Estimates, from a fitted model

# ML-estimated average atomic volume [Å³]; ML-estimated enthalpy of formation from the elements [eV/atom]
FeSeBr: 23.6 -0.55
Ni3Rb2Se5Te2: 25.7 -0.56
SrB₁₂H₁₂: 9.91 -0.31
SrMg5Nd7Nb3O24: 12.51 -3.41
SnZnCaS₄: 24.0 -1.16
MnCo6O8: 9.92 -1.43
Zr₀.₈Si₀.₂O₂: 11.00 -3.67
Nb₃PSe₆: 20.3 -0.91